Estimates for ideal, clean interfaces

{"formula": "Pm-3m FeRh(100) on F-43m ScNiBi(110)", "xc": "ML-r²SCAN+rVV10", "remark": "this method failed a lab check: work of separation", "interfacial work of separation [J m-2]": 2.59}